Q: What does ML-r2SCAN+U give for Tl6Sr3Ru2Sb7O27 in No. 65?
A: The predicted energy band gap is 0.20 eV.

Task: estimate the ML-DFT-r2SCAN result for Cu2V5S in I4/mmm.
Answer: predicted energy band gap 0.00 eV